Learned estimates of DFT results for real and hypothetical materials.

- fcc Ag (100)/rhombohedral Bi₂Te₃ (0001) Schottky contact: ML-r2SCAN+rVV10 with HSE06 band edges (remark: this method failed a lab check) n-type Schottky barrier -0.85 eV
- Im-3m Nb(110) on F-43m ZnSe(110): ML-r2SCAN+rVV10 with HSE06 band edges (remark: this method failed a lab check) n-type Schottky barrier 0.31 eV
- fcc Al (110)/cubic CsBr (100) Schottky contact: ML-r2SCAN+rVV10 with HSE06 band edges (remark: this method failed a lab check) n-type Schottky barrier 2.03 eV
- cubic TiN (100)/cubic BaF₂ (111) Schottky contact: ML-r2SCAN+rVV10 with HSE06 band edges (remark: this method failed a lab check) n-type Schottky barrier 1.55 eV
- P-6m2 MoC(10-10) on P3121 GeO2(10-10): ML-r2SCAN+rVV10 with HSE06 band edges (remark: this method failed a lab check) n-type Schottky barrier 1.35 eV
- trigonal IrGe₄ (0001)/hexagonal YCuO₂ (112̄2) Schottky contact, coincidence cell 3: ML-r2SCAN+rVV10 with HSE06 band edges (remark: this method failed a lab check) n-type Schottky barrier 2.02 eV
- cubic V₃Sb (110)/monoclinic TaON (111) Schottky contact: ML-r2SCAN+rVV10 with HSE06 band edges (remark: this method failed a lab check) n-type Schottky barrier 0.39 eV
- cubic Ni₃Ge (110)/orthorhombic AgCu₂PS₄ (010) Schottky contact: ML-r2SCAN+rVV10 with HSE06 band edges (remark: this method failed a lab check) n-type Schottky barrier 1.73 eV
- CsCl-type TmTl (110)/columbite CaNb₂O₆ (100) Schottky contact: ML-r2SCAN+rVV10 with HSE06 band edges (remark: this method failed a lab check; 4f levels left out) n-type Schottky barrier 0.65 eV
- tetragonal NbP (101)/tetragonal CuBSe₂ (110) Schottky contact: ML-r2SCAN+rVV10 with HSE06 band edges (remark: this method failed a lab check) n-type Schottky barrier 1.45 eV
- tetragonal Ni₃P (110)/chalcopyrite AgGaTe₂ (101) Schottky contact: ML-r2SCAN+rVV10 with HSE06 band edges (remark: this method failed a lab check) n-type Schottky barrier 0.61 eV
- δ-Ni₂Si (001)/hexagonal CaIn₂P₂ (101̄2) Schottky contact, coincidence cell 4: ML-r2SCAN+rVV10 with HSE06 band edges (remark: this method failed a lab check) n-type Schottky barrier 1.12 eV